Estimates, from a fitted model

# ML-estimated thermal conductivity [W/(m K)]; ML-estimated Debye temperature θ_D [kelvin]; ML-estimated volume per atom [Å³/atom]; ML-estimated formation enthalpy [eV/at.]; ML-estimated incompressibility [GPa]
As1 Ca1 F1 Zn1 | 2.7 349 17.76 -2.00 66
Zn$_{0.84}$Be$_{0.0368}$Hg$_{0.0032}$Cd$_{0.12}$Se | 2.8 259 23.1 -0.83 64
Hf1 Ni1 Yb1 | 7.7 185 20.7 -0.34 77
Nb1 O6 Ti1 Y1 (Pbcn) | 2.6 525 11.98 -3.37 143
Ag6 Ba2 C6 Ca1 O6 | 1.2 221 16.23 -0.90 49.7
As2 Be1 Sn1 | 11 347 21.8 -0.19 70
ordered Li$_{0.5}$K$_{0.5}$I | 0.9 147 35.8 -1.56 14.3
TiCo2S4 | 2.3 405 15.78 -0.91 84
Cu$_{0.88}$Ag$_{0.1}$InTe$_{1.9}$Ni$_{0.1}$ | 2.0 191 29.2 -0.30 41.9
Er3 Fe5 O12 | 5.4 503 11.73 -2.60 164
CaZn$_2$P$_{0.4}$Sb$_{1.6}$ | 2.2 252 24.2 -0.58 55
Ga2O0.02S2.98 | 2.5 311 21.5 -1.06 47.3
O1 Se1 Sm1 Sr1 | 2.8 255 22.4 -2.81 64
Ba3Ge2S7 | 1.1 221 27.1 -1.55 35.2
As3 Mn1 | 4.2 318 18.72 -0.18 66
Lu7 Sc2 Te2 | 8 204 27.0 -0.63 58
Ca2RuBr8 | 0.9 138 31.2 -1.42 13.8
InGeS3 | 1.9 225 22.4 -0.61 38.6
NaK9Te5 | 1.2 165 40.8 -1.21 15.7
Ce6 Co6 P17 | 4.0 436 16.66 -1.02 126
Si$_3$Br$_{0.4}$N$_{3.31}$O$_{0.22}$ | 14 741 12.66 -1.33 149
Pb$_{0.78}$Sn$_{0.22}$S | 0.68 199 25.8 -0.50 43.3
Ba3IrN3 | 1.6 206 22.7 -0.69 49.1
Zr3Tc4O20 | 4.0 309 16.23 -2.16 40.0